Machine-learning estimates, not calculations

SrPd2 (100) [Fd-3m]/Li2PdO2 (001) [Immm] / ML-estimated r²SCAN+rVV10 (remark: this method failed a lab check: work of separation) / interfacial work of separation 1.1 J/m2
F-43m VFeSb(100) on I-42d ZnGeAs2(100) / ML-estimated r²SCAN+rVV10 / interfacial work of separation 2.53 J/m2